Surrogate-model predictions

2H-MoS2 (P63/mmc), complex of a C atom occupying a Mo site and an O interstitial | estimated HSE06 | binding energy (positive if they attract) (C_Mo(-1) + O_i(0) → C_Mo–O_i(-1)) 0.6 eV
monoclinic HfO2, interstitial Li beside substitutional Mn on the Hf sublattice | ML-predicted HSE06 | complex binding energy, Mn_Hf(-1) + Li_i(+1) → Mn_Hf–Li_i(0) 0.82 eV
zinc-blende BAs, La_B-K_i pair | ML-HSE06 | charge-conserving binding energy for La_B(0) + K_i(+1) → La_B–K_i(+1) 0.33 eV
crystalline InGaZnO4, with Ga and Zn ordered in rows, Na substituting for Ga beside Ge at a Zn site | surrogate HSE06 | defect-pair binding energy for Ge_Zn(+2) + Na_Ga(-2) → Ge_Zn–Na_Ga(0) 1.48 eV
beta-trisilicon tetranitride, interstitial vanadium neighboring a substitutional C impurity at the N site | ML-HSE06 hybrid DFT | binding energy (positive if they attract) (C_N(-1) + vanadium_i(0) → C_N–vanadium_i(-1)) 0.48 eV
wurtzite AlN (P63mc), Zr_Al substitution beside As substituting for Al | ML-estimated HSE06 | binding energy for As_Al(-2) + Zr_Al(-1) → As_Al–Zr_Al(-3) 1.3 eV
wurtzite ZnO, Si on O's site next to interstitial Li | estimated HSE06 | binding energy of the neutral pair 0.33 eV
wurtzite GaN, one Sc atom in place of a host Ga atom adjacent to one N atom in an interstitial position | ML-HSE06 | neutral binding energy 0.52 eV